Learned estimates of DFT results for known or invented materials (not first-principles results).

YB6(111) with a Sn(100) overlayer
functional: ML-r2SCAN+rVV10
remark: this method failed a lab check
W_sep: 0.9 J/m^2

As31Ga11Sb25Se9Te24 glass
functional: ML-r2SCAN+D3
remark: a learned potential made the glass
ΔEf: -0.1 eV per atom

Fe3CrV4O16 (C2)
functional: ML-r2SCAN+U
electron effective mass: 13 m₀

Y2RuAlC (P4/mmm)
functional: ML-r2SCAN
estimated band gap: 0.0 eV